# Predictions of a model fitted to DFT for known or invented materials

Pt4Co2Y3Dy9 in P21/c, No. 14 by ML-r2SCAN => plasma frequency ωp 1.4 eV